Compound	Symmetry	Method	Hyperbolic spectral bandwidth Δ(ħω) [eV]
CoCuGa2	P4/mmm	ML-r²SCAN	0.000
Mn₈Zn₂Ga intermetallic	C2/m	ML-r²SCAN	0.000
zirconium gold indium silicide ZrAuInSi	Cm	ML-r²SCAN	0.000
CaLa₂Ga₃Cu₃W₃	P-1	ML-r²SCAN	0.000
Sc₂IrGa intermetallic	P4/mmm	ML-r²SCAN	0.000
scandium rhodium boride ScRh₄B₄	P4₂/nmc	ML-r²SCAN	0.000
CaZrPd₂ intermetallic	P4/mmm	ML-r²SCAN	0.000
SrZn2Co3	P6/mmm	ML-r²SCAN	0.000
YNiRhGa intermetallic	R3m	ML-r²SCAN	0.000
Mg₃Hf₂Al₃ intermetallic	Pmmm	ML-r²SCAN	0.000
La₄Y₅Fe₅Ir intermetallic	C2/m	ML-r²SCAN	0.000
Ca₂YCd₂ intermetallic	I-42m	ML-r²SCAN	0.000
In₈Sb₂Bi	C2/m	ML-r²SCAN	0.000
Yb₂Y₈GeSe₄S₆	R-3m	ML-r2SCAN+rVV10	0.000
La₂Ni₇Zn₃ intermetallic	P2/m	ML-r²SCAN	0.000
Y2NiGa10	I4/mmm	ML-r²SCAN	0.000
MgZn₂ intermetallic	Pnma	ML-r²SCAN	0.000
palladium magnesium zinc germanide PdMg₂Zn₂Ge₂	R-3m	ML-r²SCAN	0.000
cobalt platinum silicide CoPtSi₄	P4/mmm	ML-r²SCAN	0.000
strontium thallium zinc antimonide Sr₂Tl₆ZnSb	R-3m	ML-r²SCAN	0.000
thorium aluminum phosphide Th₅Al₃P	P6₃/mcm	ML-r²SCAN	0.000
Al₂In₂PtAuO₁₀	P1	ML-r²SCAN	0.054
Pt₈Co intermetallic	I4/mmm	ML-r²SCAN	0.000
Ti2V3CuPd6Pt5	Ibam	ML-r²SCAN	0.000